Predictions of a model fitted to DFT for possibly hypothetical materials (not first-principles results):

compound, symmetry, case, theory, result
CoRu4Ir4, "I4/mmm, No. 139", -, ML-r2SCAN, current spin polarization -9 %
Ta3VRu4S16, I-4, -, ML-r²SCAN+rVV10, formation energy with SOC -0.9 eV atom⁻¹
V5Rh4Pd, "P4/mmm, No. 123", -, ML-r2SCAN, real part of the dielectric function at 633 nm -1
CePtGe3, "P-421m, No. 113", -, ML-r2SCAN, interband ε_2 averaged over 800–2500 nm 38
BaNiF4, Cmc21, -, ML-r²SCAN and HSE06, highest LO frequency of the IR-active modes 528 1/cm
Cu2InGaS4, "I-42m, No. 121", -, ML-r2SCAN, vibrational free energy at 600 K -139 meV per atom
Sc2Sn4Ni, I4/mmm, -, ML-r2SCAN, total magnetic moment per atom 0.00 Bohr magnetons per atom
Ca3CuNi2(PO4)4, C2/c, at 300 K, ML-r²SCAN+U+rVV10, median group velocity of heat-carrying phonons 2.7 km s⁻¹
V2FeNiSn2, "I-42d, No. 122", -, ML-r2SCAN, vibrational free energy at 600 K -124 meV per atom
Zr2IrAl3, R-3m, -, ML-r2SCAN, T_Debye 471 K
ZrMnGa2FeRh2, "F-43m, No. 216", -, ML-r2SCAN, unsigned degree of spin polarisation at E_F 5 %
K3NaPd2SeF12, "C2, No. 5", -, ML-r²SCAN+rVV10 shifted to the HSE06 gap, predicted absorption onset relative to the band gap 0.08 eV
Y3Ga3P, P63/mmc, -, ML-r2SCAN, longitudinal wave velocity 5.2 km s⁻¹
LiRhIr3B3, Pmmm, -, ML-r2SCAN, r.m.s. Fermi speed 6.2 ×10⁵ m/s
Sr9InBi9Te12S12, "R3m, No. 160", -, ML-r²SCAN+rVV10 and r²SCAN, m* (hole polaron) 1.0 mₑ
Ca4Ni3H14, P-62m, -, ML-r2SCAN, Fröhlich coupling constant α for holes 2.4